Estimates, from a fitted model

ML-estimated energy gap [electron-volts]:
Cs$_{2}$CuCl$_{0.9}$Br$_{3.1}$, 1.78
Mo$_{3}$CuAg$_{4}$O$_{12}$, 2.39
Dy2Si0.4Ge0.6TeO4, 2.41
GaSe$_{0.2}$Te$_{0.8}$ (space group P$\bar{6}$m2, no. 187), 1.48
Rb2Cr3Se3O16, 1.95
RbScHgTe3, 1.32
GaSb$_{0.93}$Bi$_{0.07}$, 0.52
Li$_{2}$Cd$_{0.05}$Mg$_{0.95}$Sn$_{3}$S$_{8}$, 2.09
Na$_{8}$GeS$_{6}$, 3.03
Rb$_{2}$Ca$_{3}$Se$_{4}$O$_{12}$, 5.10
VMg$_{2}$N$_{3}$, 2.48
KEuSi$_{0.8}$Ge$_{0.2}$S$_{4}$, 1.75
AlCl2.7Br0.3, 6.39
LuNaO$_{3}$, 4.07
AgGaGe$_{2}$Se$_{4.5}$O$_{1.5}$, 2.32
GdGa$_{3}$S$_{6}$, 2.80
AlFeB14, 1.58
PdCs$_{2}$S$_{6}$As$_{2}$, 1.69
ZrTl$_{2}$Cl$_{6}$ (space group Fm$\bar{3}$m, no. 225), 4.17
ordered Sr0.5Ba0.5AgP, 1.10
KYb(CO3)2 (space group C2/c), 3.95
Al0.98In0.02P, 2.49
In$_{0.4}$Ga$_{0.6}$As$_{0.9}$P$_{0.1}$, 1.04
CF4GaH6N3, 6.03